Output of a DFT surrogate for real and hypothetical materials (not first-principles results).

compound; space group; method; remark; result
CrOs on amorphous Al2O3; -; ML-r2SCAN meta-GGA; "a learned potential made the glass; this method failed a lab check"; eWF 4.3 eV
cubic Ta2MoN; Fm-3m; ML-r2SCAN meta-GGA; -; resistivity ρ at 300 K 18 uOhm cm
amorphous Co76B18Hf6; -; ML-r2SCAN meta-GGA; "a learned potential made the glass; the modulus is about 15% above a fully relaxed glass's"; Young's modulus 172 GPa
Ta3Al2C(110) on LuIr2(100); -; ML-r2SCAN+rVV10; this method failed a lab check; work of separation 4.9 J/m²